| Compound | Space group | Functional | Remark | Result |
|---|---|---|---|---|
| rhombohedral ClIN$_{2}$Sr$_{4}$ | R$\bar{3}$m | ML-r2SCAN+rVV10 | - | electron DOS effective mass 1.04 m₀ |
| interface between Na(110) and LiCl(110) (rock salt structure) | - | ML-r2SCAN+rVV10 | this method failed a lab check | interfacial work of adhesion (bounded above by 2γ of the metal) 0.280 J m⁻² |
| trigonal Ag$_{6}$La$_{2}$Sn | P$\bar{3}$m1 | ML-r2SCAN | - | Debye-averaged speed of sound 1.65 km s⁻¹ |
| tetragonal Ba$_{2}$Bi$_{4}$CuPd$_{3}$ | P$\bar{4}$m2 | ML-r2SCAN | - | unscreened Drude ħω_p 3.96 eV |
| SrBrInN | Cmcm | ML-r2SCAN+rVV10 | - | interband ε$_{2}$ averaged over 800–2500 nm 1.8 |
| monoclinic BaMnNiO$_{12}$P$_{3}$ | Cc | ML-r2SCAN+U | - | energy offset ΔE to the next same-spin valence band 0.020 eV |
| GeP2Se6 | R3 | ML-r2SCAN and r2SCAN+rVV10 | - | index of refraction 3.12 |
| orthorhombic CrMnSrTi | Pmm2 | ML-r2SCAN | - | lowest plasmon energy 10.3 eV |